Predictions of a model fitted to DFT for materials that may not exist (not simulated directly)

ML-hybrid DFT (HSE06) run on KTbS2 (R-3m), La on K's site (remark: further charges may be stable; 4f levels left out) finished: E_c − ε(+/0) = 0.10 eV